Surrogate-model predictions for materials that may not exist

formula; space group; case; functional; result
monoclinic ScFe3Co2Ni10Pd(001); Cc, no. 9; -; ML-r²SCAN; work function Φ 4.6 eV
AgMg2GaO4; I-42m; at 300 K; ML-r²SCAN; κ_L (isotopically pure) 6 W m-1 K-1